Machine-learning estimates (not calculations):

We ran ML-r2SCAN+rVV10 with HSE06 band edges on an interstitial H atom (H_i) in Cs2Sb4S7 in P21/c (optimal growth conditions for forming the defect) (remark: further charges may be stable) and found that its formation energy for E_F in the middle of the band gap is 0.97 eV.